Estimated by a model fitted to DFT

When V(100) (Im-3m)/TiTc(110) (Pm-3m) is calculated with surrogate r²SCAN+rVV10, the W_sep is 4.6 J/m^2. When Co₂FeAl(110) (Fm-3m)/AgGaS₂(101) (I-42d) is calculated with surrogate r²SCAN+rVV10 (remark: this method failed a lab check: work of separation), the W_sep is 1.8 J/m^2. When Im-3m Mo(110) on C2/m Nb2Se(100) is calculated with surrogate r²SCAN+rVV10, the W_sep is 3.1 J/m^2. When In(110) (I4/mmm)/NaI(110) (Fm-3m) is calculated with surrogate r²SCAN+rVV10 (remark: this method failed a lab check: work of separation), the W_sep is 0.3 J/m^2. When BiInO₃(110) (Pna2₁)/CaNb₂O₄(100) (Pbcm) is calculated with surrogate r²SCAN+rVV10, the W_sep is 1.2 J/m^2. We ran surrogate r²SCAN+rVV10 on CaCN₂(01-12) (R-3m)/LaAlO₃(110) (Pm-3m) and found that its W_sep is 1.5 J/m^2. We ran surrogate r²SCAN+rVV10 on AgMg(110) on LiTaO3(10−10) (lithium niobate structure) (remark: this method failed a lab check: a work of adhesion's change between two substrates) and found that its W_sep is 0.9 J/m^2. We ran surrogate r²SCAN+rVV10 on Mo₂B(101) (I4/mcm)/Ti₅Si₃(10-11) (P6₃/mcm) and found that its W_sep is 5.1 J/m^2. We ran surrogate r²SCAN+rVV10 on Cr₅B₃(112) (I4/mcm)/YSi₂(101) (I4₁/amd) and found that its W_sep is 3.6 J/m^2. When FeRh(110) (Pm-3m)/Mo₂N(101) (I4₁/amd) is calculated with surrogate r²SCAN+rVV10, the W_sep is 4.4 J/m^2. We ran surrogate r²SCAN+rVV10 on Pm-3m NiAl(110) on Pna21 BeSiN2(010) (remark: this method failed a lab check: work of separation) and found that its W_sep is 2 J/m^2. We ran surrogate r²SCAN+rVV10 on In₂Si₂O₇(010) (C2/m)/Cs₂PtCl₆(111) (Fm-3m) and found that its W_sep is 0.6 J/m^2. When Hf₃Ge₂(111) (P4/mbm)/LiBr(100) (Fm-3m) is calculated with surrogate r²SCAN+rVV10 (remark: this method failed a lab check: work of separation), the W_sep is 0.6 J/m^2. We ran surrogate r²SCAN+rVV10 on RhTe(10-10) (P6₃/mmc)/SrMg₂Sb₂(0001) (P-3m1) (remark: this method failed a lab check: work of separation) and found that its W_sep is 0.6 J/m^2. When V₆C₅(0001) (P3₁12)/Bi(0001) (R-3m) is calculated with surrogate r²SCAN+rVV10, the W_sep is 1.1 J/m^2. We ran surrogate r²SCAN+rVV10 on C2/m Ni3Sn4(20-1) on Im-3m Mo(111) and found that its W_sep is 3.6 J/m^2. When P63/mmc NiSb(10-11) on P63/mmc Ti(10-10) is calculated with surrogate r²SCAN+rVV10, the W_sep is 3.9 J/m^2. We ran surrogate r²SCAN+rVV10 on NbTe₄(111) (P4/mcc)/TiN(100) (Fm-3m) and found that its W_sep is 0.8 J/m^2. When Pt₆Si₅(001) (P2₁/m)/Ni₃P(110) (I-4) is calculated with surrogate r²SCAN+rVV10, the W_sep is 2.8 J/m^2. We ran surrogate r²SCAN+rVV10 on Fd-3m ZrMo2(100) on Fd-3m LaNi2(100) and found that its W_sep is 4.2 J/m^2. When Ti₅Si₄(101) (P4₁2₁2)/MgAg(110) (Pm-3m) is calculated with surrogate r²SCAN+rVV10, the W_sep is 2.3 J/m^2. When a Ca(111) coating on rock salt-structured ScN(001) is calculated with surrogate r²SCAN+rVV10 (remark: this method failed its lab check), the W_sep is 1 J/m^2. When InTe(111) (Fm-3m)/GaSb(111)B (F-43m) is calculated with surrogate r²SCAN+rVV10 (remark: this method failed a lab check: work of separation), the W_sep is 0.9 J/m^2. We ran surrogate r²SCAN+rVV10 on ZnSe(111)A (F-43m)/Ga₂Te₅(100) (I4/m) and found that its W_sep is 0.4 J/m^2. When MnPt(101) (P4/mmm)/SrTe(100) (Fm-3m) is calculated with surrogate r²SCAN+rVV10 (remark: this method failed a lab check: work of separation), the W_sep is 1.1 J/m^2. When RuSi(100) (P2₁3)/Al₄C₃(0001) (R-3m) is calculated with surrogate r²SCAN+rVV10, the W_sep is 1.7 J/m^2. When BaSb₂O₆(11-20) (P-31m)/PtF₄(010) (Fdd2) is calculated with surrogate r²SCAN+rVV10, the W_sep is 1.3 J/m^2. When a Sr(111) coating on Ti-terminated 211 MAX-structured Ti₂GaC(0001) is calculated with surrogate r²SCAN+rVV10 (remark: this method has passed no lab check, and failed one on pairs that react), the W_sep is 1.9 J/m^2. When LaNi₂(111) (Fd-3m)/NdTe(100) (Fm-3m) is calculated with surrogate r²SCAN+rVV10, the W_sep is 1.4 J/m^2. We ran surrogate r²SCAN+rVV10 on R-3m PdCoO2(0001) on Fm-3m LiCl(100) (remark: this method failed a lab check: work of separation) and found that its W_sep is 1.2 J/m^2. We ran surrogate r²SCAN+rVV10 on I41/amd MoB(001) on I4/mmm Gd2BiO2(103) and found that its W_sep is 2 J/m^2. When LaGa₂(0001) (P6/mmm)/SrAl₄O₇(110) (C2/c) is calculated with surrogate r²SCAN+rVV10 (remark: this method failed a lab check: work of separation), the W_sep is 1.9 J/m^2.